Approximate values from a learned model for materials that may not exist:

ML-r2SCAN run on niobium(V) oxide [C2/m] finished: static k value = 23.2